Predictions of a model fitted to DFT for real and hypothetical materials (not simulated directly).

crystal & symmetry & case & theory & predicted band gap at the surface [eV] \\
\hline
(0 0 1)-oriented Ba4AgGaS6 surface & P21/c & - & ML-r²SCAN & 2.32 \\
(1 1 -1)-oriented TiSi2O6 surface & C2/c & - & ML-r²SCAN & 3.43 \\
(0 1 0)-oriented K3PaTe4 surface & Cmmm & - & ML-r2SCAN+rVV10 & 0.94 \\
(11-20)-oriented K6CoSe4 surface & P63mc & - & ML-r2SCAN+rVV10 & 1.57 \\
(0 1 1)-oriented GeBeF6 surface & P2/c & - & ML-r2SCAN+rVV10 & 5.99 \\
Ca2VSbO6 & P21/c & (010) surface & ML-r2SCAN+U & 1.00 \\
(1 1 0)-oriented CaSiAs2 surface & I-42d & - & ML-r²SCAN & 0.93 \\
(1 1 0)-oriented K2RbGaN2 surface & Ibam & - & ML-r2SCAN+rVV10 & 0.61 \\
(0 0 1)-oriented K2Na3Li10As5 surface & Pnma & - & ML-r²SCAN & 0.88 \\
(1 0 1)-oriented GdLuO3 surface & Pnma & - & ML-r²SCAN & 2.96 \\
ZnSb2 & P21/c & (001) surface & ML-r²SCAN & 0.38 \\
(1 0 0)-oriented Ra(SCN)2 surface & C2/c & - & ML-r²SCAN & 4.28 \\
RhWF6 & R-3 & (10-14) surface & ML-r2SCAN+U & 0.89 \\
(1 0 0)-oriented K2Mn2BeH8 surface & Pbam & - & ML-r²SCAN & 1.36 \\
(1 0 0)-oriented NiB4O7 surface & P21/m & - & ML-r2SCAN+U & 2.99 \\
(0001)-oriented MnHfO3 surface & R-3 & - & ML-r2SCAN+U & 3.32 \\
(0 0 1)-oriented TcNbO2F8 surface & P21/c & - & ML-r2SCAN+rVV10 & 3.48 \\
(0001)-oriented ClGeS3 surface & P-31m & - & ML-r2SCAN+rVV10 & 1.76 \\
(0 0 1)-oriented C6H14N4O2 surface & C2/c & - & ML-r2SCAN+U & 4.83 \\
(10-10)-oriented SrP surface & P-62m & - & ML-r²SCAN & 0.23 \\
(1 0 -1)-oriented Cu3F8 surface & P21/c & - & ML-r2SCAN+rVV10 & 0.54 \\
(1 1 1)-oriented Sc2CrF8 surface & C2/m & - & ML-r2SCAN+U & 1.92 \\
(0 1 -1)-oriented Gd4Si3S12 surface & P-1 & - & ML-r²SCAN & 2.04 \\
(1 0 0)-oriented KTi(C2O4)F surface & P21/c & - & ML-r2SCAN+rVV10 & 2.16 \\
(0 1 0)-oriented KHg5Cl11 surface & C2/m & - & ML-r2SCAN+rVV10 & 3.04 \\
(1 1 0)-oriented Sr3AsN surface & C2/m & - & ML-r2SCAN+rVV10 & 0.60 \\
(11-20)-oriented LaScO3 surface & P63cm & - & ML-r²SCAN & 3.43 \\
(0 0 1)-oriented CuNbS3 surface & C2/m & - & ML-r²SCAN & 0.31 \\
BiAlO3 & Pna21 & (010) surface & ML-r²SCAN & 3.15 \\
SrY2O4 & C2/m & (10-1) surface & ML-r2SCAN+rVV10 & 3.57 \\
(5 1 0)-oriented Ni5CaO6 surface & C2/m & - & ML-r²SCAN & 2.53 \\
(0001)-oriented SnNb2O6 surface & R3m & - & ML-r²SCAN & 2.30 \\